{"formula": "Si0.8Mg0.2OxNy glass (N/(N+O) = 0.31)", "xc": "ML-DFT-r2SCAN", "remark": "a learned potential made the glass", "energy of formation per atom [eV atom⁻¹]": -2.26}
{"formula": "Al0.59Si0.25Y0.16O1.625 glass", "xc": "ML-DFT-r2SCAN", "remark": "a learned potential made the glass", "energy of formation per atom [eV atom⁻¹]": -3.18}
{"formula": "amorphous As50Ga20S30", "xc": "ML-r2SCAN+D3", "remark": "a learned potential made the glass", "energy of formation per atom [eV atom⁻¹]": -0.23}
{"formula": "Ga5S20Se30Si16Te29 glass", "xc": "ML-r2SCAN+D3", "remark": "a learned potential made the glass", "energy of formation per atom [eV atom⁻¹]": -0.28}
{"formula": "Al0.37Ta0.34Si0.29O1.985 glass", "xc": "ML-DFT-r2SCAN", "remark": "a learned potential made the glass", "energy of formation per atom [eV atom⁻¹]": -2.98}
{"formula": "amorphous Al45Si38Sr17 oxide", "xc": "ML-DFT-r2SCAN", "remark": "a learned potential made the glass", "energy of formation per atom [eV atom⁻¹]": -3.12}
{"formula": "Ta0.52Al0.48OxNy glass (N/(N+O) = 0.11)", "xc": "ML-DFT-r2SCAN", "remark": "a learned potential made the glass", "energy of formation per atom [eV atom⁻¹]": -2.77}
{"formula": "Ge32Sb13Te55 glass", "xc": "ML-r2SCAN+D3", "remark": "a learned potential made the glass", "energy of formation per atom [eV atom⁻¹]": 0.04}